Values estimated by a neural network for possibly hypothetical materials.

1. amorphous ZrO2 with a crystalline NiOs metal gate, with 2 interfacial O atoms per nm²: ML-r2SCAN (remark: a learned potential made the glass) unrelaxed interfacial separation energy per unit area 2.1 J m⁻²
2. amorphous Sn15.6Sr13.5Zn7Al4.9O59: ML-r2SCAN (remark: a learned potential made the glass) static dielectric constant 13